Neural-network predictions for materials that may not exist:

RbInHfO4 (space group Pm, #6) | ML-r2SCAN | modulus of elasticity in shear 40.5 GPa
Cs2Au2Sn (space group P4_2/mmc, #131) | ML-r2SCAN | bulk elastic modulus 18.8 GPa
crystalline ZrAgN2 electrode on a-HfO2 | ML-r2SCAN (remark: a learned potential made the glass) | unrelaxed W_sep 2.09 J m⁻²
InP(001) contacted by Y3Au2 | ML-r2SCAN | γ_int -1.54 J m⁻²
Y3Al2Ga2B3O15 (space group P6_3/m, #176) | ML-r2SCAN | estimated bandgap 5.39 eV
film of tetragonal Bi2O2Se(103) on hexagonal MoTe2(0001) | ML-r²SCAN+rVV10 (remark: this method failed a lab check) | work per unit area to separate the interface into two free surfaces 0.39 J m⁻²
Ga3Cu on amorphous HfSiO4 | ML-r2SCAN (remark: a learned potential made the glass; this method failed a lab check) | EWF 4.23 eV
amorphous Si75Sr25 oxynitride with 92% N | ML-r²SCAN+rVV10 (remark: a learned potential made the glass) | modulus of elasticity 153 GPa